{"formula": "Al8SiO14", "sg": "Pmc21", "xc": "ML-r2SCAN+rVV10", "lattice contribution to the thermal conductivity at 300 K (directional average, single isotope per element, r2SCAN + BTE) [W m-1 K-1]": 16}
{"formula": "HfTiPdSe", "sg": "C2/m", "xc": "ML-r²SCAN", "shear modulus G [GPa]": 41}
{"formula": "NbN(100)–ML MoS2 interface", "xc": "ML-r2SCAN+rVV10", "rigid work of separation [J m⁻²]": 1.2}
{"formula": "SrEr2Te4", "sg": "Pc", "xc": "ML-r2SCAN+rVV10", "incompressibility [GPa]": 41}